Estimates, from a fitted model

For each compound: ML-estimated E_g [eV]; ML-estimated average volume per atom [Å³]
Gd4InNbO9 (gadolinium indium niobium oxide): 3.7 13.80
Ca3F4O5Pd2: 2.0 12.30
InH5Se2S8: 2.5 19.44
MnAsBa0.99Cs0.01: 0.46 26.5
Na0.7Li0.3NdSe2 (sodium lithium neodymium selenide): 2.6 26.1
Sn0.98In0.02Se2 (tin indium selenide): 1.1 25.9
In1.17Ga0.83Se3: 2.1 26.9
CsInSn2Si0.06Se5.94: 1.9 31.8
Ba7Ge5S15: 3.2 26.8
Mg0.64Zn0.36O (magnesium zinc oxide): 5.4 9.59
Te1.98Mo0.02Ag2O7: 1.9 13.41
InTaSr2Si2O10: 4.6 13.39
As3Br8Ca6P: 1.9 28.6
Sn0.6Ge0.4S: 1.3 23.0
H6Ge2O: 5.7 12.83
Ge0.48Zr0.52O2: 5.6 10.43
La0.8B0.2ErTe3: 0.74 31.2
Ba3Bi4S9 (barium bismuth sulfide): 1.2 27.8
ZrIn5Te8 (zirconium indium telluride): 0.55 33.0
K2PdH4 (potassium palladium hydride): 3.3 18.35
ZrW1.92Te0.08O8: 4.0 17.47
In2Rb2SiS6: 3.2 27.5
In2FeS3.9Se0.1: 1.4 22.1
Sr2KReO6 (strontium potassium rhenium oxide): 2.5 14.86
TiFe4Bi2As2O14: 1.9 12.98
Mg0.94Cd0.06O (magnesium cadmium oxide): 6.5 9.58
Cd0.6Hg0.4Te (cadmium mercury telluride): 0.56 33.7
K0.5Li0.5ZnSb: 0.9 25.4
Ag8GaS6 (silver gallium sulfide): 1.2 19.89
LaBiS3 (lanthanum bismuth sulfide): 1.0 24.8
orthorhombic VC2O3 (Cmc21): 2.4 12.66
TiSe1.98S0.02: 0.08 21.7